At the ML-r2SCAN level, WNi4Cr4Nb3 (P3m1) shows a plasma frequency of 1.84 eV.

At the ML-r2SCAN level, Al3MnTa16Ge3 (Fddd) shows a plasma frequency of 2.09 eV.

At the ML-r2SCAN level, Ga3AgY4 (P4/mmm) shows a plasma frequency of 3.14 eV.

At the ML-r²SCAN, from the Fermi surface level, NaTa2N3 (R3m) shows a mean plasma frequency of 3.82 eV.

According to ML-r2SCAN, Al2Pt2Pd (Cmc21) has a plasma frequency of 4.59 eV.

According to ML-r2SCAN, Pd3Ag3Ni5In12 (Cmmm) has a plasma frequency of 5.46 eV.

At the ML-r2SCAN level, PdZn4W (F-43m) shows a plasma frequency of 3.67 eV.

At the ML-r2SCAN level, ordered Mg0.5Zn4.5Mn (P4/mmm) shows a plasma frequency of 4.96 eV.

According to ML-r²SCAN+rVV10, TiTeS (P21/m) has a plasma frequency of 1.77 eV.

According to ML-r2SCAN, Mo5VHf4 (P4/mmm) has a plasma frequency of 5.92 eV.

According to ML-r2SCAN, MnCo2SnC (C2/m) has a plasma frequency of 2.24 eV.

According to ML-r2SCAN, Ni6Y2P3 (P-62m) has a plasma frequency of 2.44 eV.

According to ML-r2SCAN, Sn6O (P-31m) has a plasma frequency of 2.25 eV.

According to ML-r2SCAN, Ca6Tb2SmGe6 (I4/mmm) has a plasma frequency of 1.59 eV.

At the ML-r²SCAN+rVV10 level, ordered BiSb1.5P1.5 (P4/mmm) shows a plasma frequency of 5.65 eV.

According to ML-r2SCAN, Ga9Co3Sc2 (Cmcm) has a plasma frequency of 2.96 eV.

According to ML-r²SCAN, from the Fermi surface, CuTh (Cmcm) has a mean plasma frequency of 3.94 eV.

At the ML-r2SCAN level, Mg6Ca5Sr (Cmmm) shows a plasma frequency of 4.66 eV.

At the ML-r2SCAN level, Pt6NbY (P4/mmm) shows a plasma frequency of 2.12 eV.

According to ML-r2SCAN, MoFe3Mg21Lu2La6 (P63/mmc) has a plasma frequency of 1.92 eV.

According to ML-r2SCAN, CuTaHf2 (P4/mmm) has a plasma frequency of 4.94 eV.

According to ML-r2SCAN, Ca3Ni4In2 (C2/m) has a plasma frequency of 3.78 eV.

According to ML-r2SCAN, Pd4Hf3Sb4 (Pm) has a plasma energy in r2SCAN of 1.05 eV.

At the ML-r2SCAN level, NiCa2Si3 (C2221) shows a plasma frequency of 2.87 eV.

According to ML-r2SCAN, Dy3TiGe5 (P63/mcm) has a plasma frequency of 3.09 eV.

According to ML-r²SCAN+rVV10, UNa2Te4 (I4/mmm) has a plasma frequency of 2.87 eV.

At the ML-r²SCAN+rVV10, from the Fermi surface level, P2In3Au7 (Cmc21) shows a mean plasma frequency of 3.56 eV.

According to ML-r2SCAN, Au3TbBa4 (Cc) has a plasma frequency of 1.67 eV.

At the ML-r2SCAN level, NiAg4Te6Rh (P63/mmc) shows a plasma frequency of 2.98 eV.

According to ML-r2SCAN, In5Ru2Y4 (P2/m) has a plasma frequency of 3.76 eV.

According to ML-r2SCAN, InPdMgLa2 (P4/mmm) has a plasma frequency of 3.67 eV.

According to ML-r2SCAN, Rh6Pt4GaCrLa (R-3m) has a plasma frequency of 3.25 eV.